A fitted model's guesses for materials that may not exist (not simulated directly).

[ML-r2SCAN meta-GGA] BaSrCu2S3 [R3m]: elastic constant (C12) = 40 GPa
[ML-r2SCAN meta-GGA] Y5Pd4In [P4/mmm]: elastic constant (C12) = 64 GPa
[ML-r2SCAN meta-GGA] Cr2P [P21/m]: elastic constant (C12) = 43 GPa
[ML-r2SCAN meta-GGA] Mg3Au4In [P4/mmm]: elastic constant (C12) = 64 GPa
[ML-r2SCAN meta-GGA] Ga2Au3 [I4/mmm]: elastic constant (C12) = 106 GPa
[ML-r2SCAN meta-GGA] C4H4N4O8 [C2/c]: elastic constant (C12) = 9 GPa
[ML-r²SCAN+rVV10] SrScAgSe3 [Pnma]: elastic constant (C12) = 35 GPa
[ML-r2SCAN meta-GGA] Ta4CrMn [P4/mmm]: elastic constant (C12) = 148 GPa
[ML-r2SCAN meta-GGA] Gd3Sb5O12 [P63cm]: elastic constant (C12) = 38 GPa
[ML-r2SCAN meta-GGA] TaCoNi2 [Cmcm]: elastic constant (C12) = 161 GPa
[ML-r2SCAN meta-GGA] Lu8Te9Se3O48 [P-4m2]: elastic constant (C12) = 41 GPa
[ML-r²SCAN+U] Ca2CoTcO6 [P21/c]: elastic constant (C12) = 122 GPa
[ML-r2SCAN meta-GGA] Zr4VC4 [I4/m]: elastic constant (C12) = 96 GPa
[ML-r2SCAN meta-GGA] Sc2RhPtIn4 [Amm2]: elastic constant (C12) = 110 GPa
[ML-r2SCAN meta-GGA] Ca2NbInN [P4/mmm]: elastic constant (C12) = 35 GPa
[ML-r²SCAN+rVV10] BaLaPb35Se28S9 [P1]: elastic constant (C12) = 25 GPa
[ML-r²SCAN+rVV10] KC4O3SF9 [P-1]: elastic constant (C12) = 10 GPa
[ML-r2SCAN meta-GGA] MgIr3 [Fm-3m]: elastic constant (C12) = 209 GPa
[ML-r2SCAN meta-GGA] ZrP [I41/amd]: elastic constant (C12) = 91 GPa
[ML-r²SCAN+rVV10 and r²SCAN] ZnGaAlSe4 [I-4]: elastic constant (C12) = 34 GPa
[ML-r2SCAN meta-GGA] Nd2SrZn3 [P4/mmm]: elastic constant (C12) = 32 GPa
[ML-r2SCAN meta-GGA] TiRh2Zn [P4/mmm]: elastic constant (C12) = 168 GPa
[ML-r2SCAN meta-GGA] KInTa2O7 [P-1]: elastic constant (C12) = 57 GPa
[ML-r²SCAN+U and HSE06] Mn4ZnCd3Sn4F24 [P-1]: elastic constant (C12) = 30 GPa
[ML-r2SCAN meta-GGA] Ca3AgPtO6 [R-3c]: elastic constant (C12) = 92 GPa
[ML-r2SCAN meta-GGA] Y3Sc3Ga4Ni4N6 [R-3m]: elastic constant (C12) = 94 GPa
[ML-r2SCAN meta-GGA] LaCu4Zn2 [I4/mmm]: elastic constant (C12) = 86 GPa
[ML-r2SCAN meta-GGA] BaCa2CdS4 [Cmcm]: elastic constant (C12) = 31 GPa
[ML-r2SCAN meta-GGA] As3CuPt2In3 [P-62m]: elastic constant (C12) = 93 GPa
[ML-r2SCAN meta-GGA] SrLaCuSi3 [Fmmm]: elastic constant (C12) = 35 GPa
[ML-r2SCAN meta-GGA] LiHfCu4 [F-43m]: elastic constant (C12) = 95 GPa
[ML-r2SCAN meta-GGA] ScAuGa2 [Cmcm]: elastic constant (C12) = 70 GPa